Q: What does an ML model of a dielectric-dependent hybrid with spin–orbit coupling give for the junction between LaAl0.75Y0.25O3 and KTa0.25Nb0.75O3, pseudomorphic on SrHf0.25Ti0.75O3(001) (remark: this method failed a lab check)?
A: The electron barrier from the first layer into the second is -3.21 eV.

Task: estimate the ML model of a dielectric-dependent hybrid with spin–orbit coupling result for Ba0.5Sr0.5Hf0.25Ti0.75O3/NaSbO3 on Ba0.5Pb0.5TiO3(001) (remark: this method failed a lab check).
Answer: electron barrier from the first layer into the second -1.36 eV

Q: What does an ML model of a dielectric-dependent hybrid with spin–orbit coupling give for the junction between β-Al0.25In0.5Ga1.25O3 and β-Ga2O3, pseudomorphic on β-Ga2O3(001) (remark: this method failed a lab check)?
A: The electron barrier from the first layer into the second is 0.20 eV.

Task: estimate the ML model of a dielectric-dependent hybrid with spin–orbit coupling result for β-Ga2O3/β-Al0.5In0.5GaO3 on β-Al0.25In0.25Ga1.5O3(001) (remark: this method failed a lab check).
Answer: electron barrier from the first layer into the second 0.03 eV

Q: What does an ML model of a dielectric-dependent hybrid with spin–orbit coupling give for BaSnO3/Sr0.5Pb0.5Sn0.5Ti0.5O3 on PrScO3(001) (remark: this method failed a lab check)?
A: The electron barrier from the first layer into the second is 1.60 eV.

Q: What does an ML model of a dielectric-dependent hybrid with spin–orbit coupling give for the junction between LaGaO3 and BaHf0.5Sn0.5O3, pseudomorphic on SrTiO3(001) (remark: this method failed a lab check)?
A: The electron barrier from the first layer into the second is 0.77 eV.

Q: What does an ML model of a dielectric-dependent hybrid with spin–orbit coupling give for the junction between Sr0.5Pb0.5SnO3 and LaScO3, pseudomorphic on Ba0.5Ca0.5ZrO3(001) (remark: this method failed a lab check)?
A: The electron barrier from the first layer into the second is 2.52 eV.

Task: estimate the ML model of a dielectric-dependent hybrid with spin–orbit coupling result for the junction between BiScO3 and La0.5Bi0.5InO3, pseudomorphic on LaGaO3(001) (remark: this method failed a lab check).
Answer: electron barrier from the first layer into the second 0.34 eV

Task: estimate the ML model of a dielectric-dependent hybrid with spin–orbit coupling result for β-AlIn0.25Ga0.75O3/β-Ga2O3 on β-Al0.25In0.5Ga1.25O3(010) (remark: this method failed a lab check).
Answer: electron barrier from the first layer into the second -0.62 eV

Q: What does an ML model of a dielectric-dependent hybrid with spin–orbit coupling give for the junction between AgSbO3 and KTa0.5Nb0.5O3, pseudomorphic on Ba0.5Pb0.5TiO3(001) (remark: this method failed a lab check)?
A: The electron barrier from the first layer into the second is 1.70 eV.

Q: What does an ML model of a dielectric-dependent hybrid with spin–orbit coupling give for the junction between β-Al1.5In0.5O3 and β-Al0.75Ga1.25O3, pseudomorphic on β-Al0.25In0.25Ga1.5O3(−201) (remark: this method failed a lab check)?
A: The electron barrier from the first layer into the second is -0.48 eV.

Q: What does an ML model of a dielectric-dependent hybrid with spin–orbit coupling give for the junction between Sr0.5Ca0.5HfO3 and LaGa0.75Sc0.25O3, pseudomorphic on SrTiO3(001) (remark: this method failed a lab check)?
A: The electron barrier from the first layer into the second is 0.41 eV.

Q: What does an ML model of a dielectric-dependent hybrid with spin–orbit coupling give for the junction between Ba0.5Pb0.5Zr0.5Ti0.5O3 and LaAl0.5In0.5O3, pseudomorphic on La0.5Y0.5Sc0.5Lu0.5O3(001) (remark: this method failed a lab check)?
A: The electron barrier from the first layer into the second is 2.03 eV.

Task: estimate the ML model of a dielectric-dependent hybrid with spin–orbit coupling result for the junction between β-AlIn0.5Ga0.5O3 and β-Al0.75In0.5Ga0.75O3, pseudomorphic on β-Ga2O3(−201) (remark: this method failed a lab check).
Answer: electron barrier from the first layer into the second -0.10 eV

Q: What does an ML model of a dielectric-dependent hybrid with spin–orbit coupling give for the junction between PbHf0.25Ge0.75O3 and K0.5Ag0.5Ta0.75Nb0.25O3, pseudomorphic on LaScO3(001) (remark: this method failed a lab check)?
A: The electron barrier from the first layer into the second is -0.12 eV.

Task: estimate the ML model of a dielectric-dependent hybrid with spin–orbit coupling result for the junction between KNbO3 and AgNbO3, pseudomorphic on Sr0.5Ca0.5Zr0.5Ti0.5O3(001) (remark: this method failed a lab check).
Answer: electron barrier from the first layer into the second 0.02 eV

Q: What does an ML model of a dielectric-dependent hybrid with spin–orbit coupling give for the junction between LaScO3 and La0.5Bi0.5Sc0.5In0.5O3, pseudomorphic on AgNbO3(001) (remark: this method failed a lab check)?
A: The electron barrier from the first layer into the second is -1.42 eV.

Task: estimate the ML model of a dielectric-dependent hybrid with spin–orbit coupling result for K0.5Na0.5Nb0.75Sb0.25O3/SrHf0.75Sn0.25O3 on PbZr0.25Ti0.75O3(001) (remark: this method failed a lab check).
Answer: electron barrier from the first layer into the second 3.21 eV

Task: estimate the ML model of a dielectric-dependent hybrid with spin–orbit coupling result for the junction between β-AlIn0.25Ga0.75O3 and β-In0.5Ga1.5O3, pseudomorphic on β-AlIn0.25Ga0.75O3(001) (remark: this method failed a lab check).
Answer: electron barrier from the first layer into the second -0.90 eV

Q: What does an ML model of a dielectric-dependent hybrid with spin–orbit coupling give for the junction between KTaO3 and Ba0.5Pb0.5HfO3, pseudomorphic on BaSn0.5Ti0.5O3(001) (remark: this method failed a lab check)?
A: The electron barrier from the first layer into the second is 1.08 eV.

Task: estimate the ML model of a dielectric-dependent hybrid with spin–orbit coupling result for the junction between K0.5Ag0.5TaO3 and AgTaO3, pseudomorphic on SrTiO3(001) (remark: this method failed a lab check).
Answer: electron barrier from the first layer into the second 0.09 eV

Task: estimate the ML model of a dielectric-dependent hybrid with spin–orbit coupling result for the junction between SrSnO3 and CaSnO3, pseudomorphic on KTaO3(001) (remark: this method failed a lab check).
Answer: electron barrier from the first layer into the second 0.24 eV

Q: What does an ML model of a dielectric-dependent hybrid with spin–orbit coupling give for the junction between NaTaO3 and SrTiO3, pseudomorphic on AgTa0.25Sb0.75O3(001) (remark: this method failed a lab check)?
A: The electron barrier from the first layer into the second is -0.37 eV.

Task: estimate the ML model of a dielectric-dependent hybrid with spin–orbit coupling result for the junction between NaTaO3 and KTaO3, pseudomorphic on BaSnO3(001) (remark: this method failed a lab check).
Answer: electron barrier from the first layer into the second -0.25 eV

Task: estimate the ML model of a dielectric-dependent hybrid with spin–orbit coupling result for the junction between β-Al1.5Ga0.5O3 and β-Al1.25Ga0.75O3, pseudomorphic on β-Al0.75In0.5Ga0.75O3(−201) (remark: this method failed a lab check).
Answer: electron barrier from the first layer into the second -0.16 eV

Q: What does an ML model of a dielectric-dependent hybrid with spin–orbit coupling give for the junction between KTaO3 and Ba0.5Sr0.5Sn0.25Ti0.75O3, pseudomorphic on NdScO3(001) (remark: this method failed a lab check)?
A: The electron barrier from the first layer into the second is -0.02 eV.

Task: estimate the ML model of a dielectric-dependent hybrid with spin–orbit coupling result for the junction between BaSnO3 and SrGeO3, pseudomorphic on GdScO3(001) (remark: this method failed a lab check).
Answer: electron barrier from the first layer into the second -0.77 eV

Task: estimate the ML model of a dielectric-dependent hybrid with spin–orbit coupling result for the junction between BiScO3 and BaSnO3, pseudomorphic on SrTiO3(001) (remark: this method failed a lab check).
Answer: electron barrier from the first layer into the second -1.37 eV

Task: estimate the ML model of a dielectric-dependent hybrid with spin–orbit coupling result for CaHfO3/PbSnO3 on CaHf0.25Sn0.75O3(001) (remark: this method failed a lab check).
Answer: electron barrier from the first layer into the second -2.64 eV

Q: What does an ML model of a dielectric-dependent hybrid with spin–orbit coupling give for SrZr0.5Sn0.5O3/SrZr0.75Sn0.25O3 on PrScO3(001) (remark: this method failed a lab check)?
A: The electron barrier from the first layer into the second is -0.32 eV.

Task: estimate the ML model of a dielectric-dependent hybrid with spin–orbit coupling result for the junction between β-Al1.25Ga0.75O3 and β-Ga2O3, pseudomorphic on β-AlIn0.25Ga0.75O3(−201) (remark: this method failed a lab check).
Answer: electron barrier from the first layer into the second -1.04 eV

Task: estimate the ML model of a dielectric-dependent hybrid with spin–orbit coupling result for the junction between PbSnO3 and PbTiO3, pseudomorphic on LaScO3(001) (remark: this method failed a lab check).
Answer: electron barrier from the first layer into the second -0.20 eV